{"formula": "LaSc2", "sg": "I41/amd", "xc": "ML-DFT (r2SCAN)", "permittivity at 633 nm (ε2)": 20.6}
{"formula": "tetragonal Ni3CoSc2", "sg": "I4/mcm, No. 140", "xc": "ML-DFT (r2SCAN)", "permittivity at 633 nm (ε2)": 24.6}
{"formula": "cubic PdBaSi", "sg": "P2_13, No. 198", "xc": "ML-DFT (r2SCAN)", "permittivity at 633 nm (ε2)": 17.5}
{"formula": "Ta5Co3", "sg": "Cmmm", "xc": "ML-DFT (r2SCAN)", "permittivity at 633 nm (ε2)": 25.8}
{"formula": "tetragonal ordered Hf0.5Zr0.5PdAuMg", "sg": "P-4m2, No. 115", "xc": "ML-DFT (r2SCAN)", "permittivity at 633 nm (ε2)": 8.1}
{"formula": "tetragonal RhMn3V4", "sg": "P4/mmm, No. 123", "xc": "ML-DFT (r2SCAN)", "permittivity at 633 nm (ε2)": 21.8}
{"formula": "orthorhombic Ta16Na7Se2S29", "sg": "Imm2, No. 44", "xc": "ML-DFT (r2SCAN)", "permittivity at 633 nm (ε2)": 2.8}
{"formula": "Ta5NbTi4", "sg": "P4/mmm", "xc": "ML-DFT (r2SCAN)", "permittivity at 633 nm (ε2)": 13.0}
{"formula": "ZrMn6Zn", "sg": "P4/mmm", "xc": "ML-DFT (r2SCAN)", "permittivity at 633 nm (ε2)": 20.3}
{"formula": "triclinic Pt18Ni27Zn5Zr10", "sg": "P1, No. 1", "xc": "ML-DFT (r2SCAN)", "permittivity at 633 nm (ε2)": 27.8}
{"formula": "orthorhombic Al3Ge11", "sg": "Immm, No. 71", "xc": "ML-DFT (r2SCAN)", "permittivity at 633 nm (ε2)": 24.0}
{"formula": "hexagonal Fe3Ag2Ba", "sg": "P6/mmm, No. 191", "xc": "ML-DFT (r2SCAN)", "permittivity at 633 nm (ε2)": 15.6}